β-Al₀.₂₅In₀.₂₅Ga₁.₅O₃–β-Al₁.₂₅In₀.₅Ga₀.₂₅O₃ heterointerface on β-Al₁.₂₅Ga₀.₇₅O₃(010) by an ML model of a dielectric-dependent hybrid+SOC (remark: this method failed a lab check) -> electron barrier from the first layer into the second 0.38 eV
SrSnO₃–SrTiO₃ heterointerface on BaSn₀.₅Ge₀.₅O₃(001) by an ML model of a dielectric-dependent hybrid+SOC (remark: this method failed a lab check) -> electron barrier from the first layer into the second -0.04 eV
β-In₀.₂₅Al₀.₇₅GaO₃–β-Ga₁.₅Al₀.₅O₃ heterointerface on β-Al₀.₇₅Ga₁.₂₅O₃(2̄01) by an ML model of a dielectric-dependent hybrid+SOC (remark: this method failed a lab check) -> electron barrier from the first layer into the second -0.14 eV
β-Ga₀.₅Al₁.₅O₃–β-AlGa₀.₇₅In₀.₂₅O₃ heterointerface on β-Ga₂O₃(010) by an ML model of a dielectric-dependent hybrid+SOC (remark: this method failed a lab check) -> electron barrier from the first layer into the second -0.85 eV
β-Al₀.₂₅In₀.₅Ga₁.₂₅O₃–β-Al₁.₅In₀.₂₅Ga₀.₂₅O₃ heterointerface on β-AlGaO₃(001) by an ML model of a dielectric-dependent hybrid+SOC (remark: this method failed a lab check) -> electron barrier from the first layer into the second 1.18 eV
BiGaO3/KTaO3 on LaGaO3(001) by an ML model of a dielectric-dependent hybrid+SOC (remark: this method failed a lab check) -> electron barrier from the first layer into the second -0.34 eV
KNbO₃–AgNbO₃ heterointerface on LaScO₃(001) by an ML model of a dielectric-dependent hybrid+SOC (remark: this method failed a lab check) -> electron barrier from the first layer into the second -0.01 eV
NaTaO₃–Sr₀.₅Ba₀.₅TiO₃ heterointerface on PrScO₃(001) by an ML model of a dielectric-dependent hybrid+SOC (remark: this method failed a lab check) -> electron barrier from the first layer into the second -0.41 eV
KTaO₃–Pb₀.₅Ca₀.₅HfO₃ heterointerface on LaInO₃(001) by an ML model of a dielectric-dependent hybrid+SOC (remark: this method failed a lab check) -> electron barrier from the first layer into the second 1.72 eV
β-In0.25Ga1.75O3/β-Al1.25In0.5Ga0.25O3 on β-Al0.5In0.25Ga1.25O3(010) by an ML model of a dielectric-dependent hybrid+SOC (remark: this method failed a lab check) -> electron barrier from the first layer into the second 0.64 eV
β-Ga2O3/β-Al0.25Ga1.75O3 on β-Al0.5In0.5GaO3(001) by an ML model of a dielectric-dependent hybrid+SOC (remark: this method failed a lab check) -> electron barrier from the first layer into the second 0.17 eV
La0.5Bi0.5Sc0.5In0.5O3/PbZrO3 on LaScO3(001) by an ML model of a dielectric-dependent hybrid+SOC (remark: this method failed a lab check) -> electron barrier from the first layer into the second -0.46 eV
SrSnO₃–KTaO₃ heterointerface on CaHfO₃(001) by an ML model of a dielectric-dependent hybrid+SOC (remark: this method failed a lab check) -> electron barrier from the first layer into the second -0.23 eV
β-Al0.75In0.25GaO3/β-Al1.5Ga0.5O3 on β-Ga2O3(010) by an ML model of a dielectric-dependent hybrid+SOC (remark: this method failed a lab check) -> electron barrier from the first layer into the second 0.95 eV
Na₀.₅K₀.₅TaO₃–K₀.₅Na₀.₅Ta₀.₇₅Nb₀.₂₅O₃ heterointerface on SrTiO₃(001) by an ML model of a dielectric-dependent hybrid+SOC (remark: this method failed a lab check) -> electron barrier from the first layer into the second -0.26 eV
β-Al1.25Ga0.75O3/β-Ga2O3 on β-Al0.75In0.5Ga0.75O3(−201) by an ML model of a dielectric-dependent hybrid+SOC (remark: this method failed a lab check) -> electron barrier from the first layer into the second -1.00 eV